Estimated by a model fitted to DFT

tetragonal FePt(101)/tetragonal SrWO₄(101) by ML-estimated r2SCAN+rVV10 (remark: this method failed a lab check: work of separation) => interfacial work of separation 0.51 J/m^2
α-V₃S(110)/orthorhombic CaBr₂(010) by ML-estimated r2SCAN+rVV10 (remark: this method failed a lab check: work of separation) => interfacial work of separation 0.76 J/m^2
cubic Pd₁₃Te₃(111)/cubic YbHg(111) by ML-estimated r2SCAN+rVV10 => interfacial work of separation 3.16 J/m^2
bcc W(111)/CaCu5-type ThIr₅(101̄0) by ML-estimated r2SCAN+rVV10 => interfacial work of separation 5.32 J/m^2
tetragonal SrAu₂O₄(110)/trigonal CaI₂(0001) by ML-estimated r2SCAN+rVV10 => interfacial work of separation 0.51 J/m^2
CsCl-type HoHg(111)/hexagonal Dy(101̄0) by ML-estimated r2SCAN+rVV10 => interfacial work of separation 2.31 J/m^2
tetragonal TiAl(001)/hexagonal Pm(0001) by ML-estimated r2SCAN+rVV10 => interfacial work of separation 2.84 J/m^2
cubic TmAu(110)/cubic RbBr(100) by ML-estimated r2SCAN+rVV10 (remark: this method failed a lab check: work of separation) => interfacial work of separation 0.49 J/m^2
hexagonal MoN(101̄0)/tetragonal ZrSiS(001) by ML-estimated r2SCAN+rVV10 => interfacial work of separation 0.98 J/m^2
bcc Ta(110)/cubic BaO(100) by ML-estimated r2SCAN+rVV10 (remark: this method failed a lab check: work of separation) => interfacial work of separation 1.61 J/m^2
hexagonal ZrB₂(101̄1)/trigonal Ni₂In₃(0001) by ML-estimated r2SCAN+rVV10 => interfacial work of separation 2.1 J/m^2
cubic CoSi(100)/cubic FeNi₃(100) by ML-estimated r2SCAN+rVV10 => interfacial work of separation 4.03 J/m^2
rhombohedral LiPb(011̄2)/hexagonal Ti₂AlC(0001) by ML-estimated r2SCAN+rVV10 => interfacial work of separation 2.46 J/m^2
cubic LaSb(100)/hexagonal Ru(0001) by ML-estimated r2SCAN+rVV10 => interfacial work of separation 2.5 J/m^2
hexagonal NbSe₂(0001)/tetragonal CaMoO₄(101) by ML-estimated r2SCAN+rVV10 (remark: this method failed a lab check: work of separation) => interfacial work of separation 0.39 J/m^2
hexagonal ZrB₂(112̄0)/tetragonal Cr₅B₃(001) by ML-estimated r2SCAN+rVV10 => interfacial work of separation 5.02 J/m^2
tetragonal Pd₄Se(001)/cubic Sc₄C₃(110) by ML-estimated r2SCAN+rVV10 (remark: this method failed a lab check: work of separation) => interfacial work of separation 3.69 J/m^2
tetragonal NiF₂(100)/tetragonal InGaSb₂(112) [zincblende (110)] by ML-estimated r2SCAN+rVV10 => interfacial work of separation 0.47 J/m^2
CuZn(110) on top of MoB₂(101̄4) by ML-estimated r2SCAN+rVV10 (remark: this method has passed no lab check, and failed one on pairs that react) => interfacial work of separation 2.9 J/m^2
AuCu3-type TmIn₃(110)/orthorhombic Ba₂ZnAs₂(010) by ML-estimated r2SCAN+rVV10 (remark: this method failed a lab check: work of separation) => interfacial work of separation 0.87 J/m^2
Ta(110) on top of baddeleyite-type HfO₂(111) by ML-estimated r2SCAN+rVV10 (remark: this method failed a lab check: a work of adhesion's change between two substrates) => interfacial work of separation 2.26 J/m^2
rutile RuO₂(100)/tetragonal SrS₂(112) by ML-estimated r2SCAN+rVV10 (remark: this method failed a lab check: work of separation) => interfacial work of separation 1.12 J/m^2
cubic ZrMo₂(100)/antifluorite Na₂O(110) by ML-estimated r2SCAN+rVV10 (remark: this method failed a lab check: work of separation) => interfacial work of separation 2.09 J/m^2
rock-salt InTe(100)/hexagonal Zr₃Al₃C₅(0001) by ML-estimated r2SCAN+rVV10 => interfacial work of separation 1.62 J/m^2
P42/mnm MgF2(101) on Cmcm BaPdS2(010) by ML-estimated r2SCAN+rVV10 => interfacial work of separation 0.43 J/m^2
β-ThCl₄(101)/tetragonal MgH₂(101) by ML-estimated r2SCAN+rVV10 => interfacial work of separation 0.38 J/m^2
P4/nmm ZrS(001) on Pbcn BiVO4(010) by ML-estimated r2SCAN+rVV10 (remark: this method failed a lab check: work of separation) => interfacial work of separation 1.44 J/m^2
cubic HfRu(100)/SiO₂(110) (I4̄2d) by ML-estimated r2SCAN+rVV10 (remark: this method failed a lab check: work of separation) => interfacial work of separation 2.99 J/m^2
orthorhombic ScAlN₂(100) [wurtzite (11-20)]/orthorhombic LaOS(110) by ML-estimated r2SCAN+rVV10 => interfacial work of separation 1.11 J/m^2
Pm-3m LuMg(110) on Fm-3m Au(100) by ML-estimated r2SCAN+rVV10 => interfacial work of separation 3.65 J/m^2
hexagonal Hf(0001)/cubic ScAl₃(111) by ML-estimated r2SCAN+rVV10 => interfacial work of separation 3.27 J/m^2
I-42d CuInSe2(101) on Fd-3m Ge(100) by ML-estimated r2SCAN+rVV10 => interfacial work of separation 1.01 J/m^2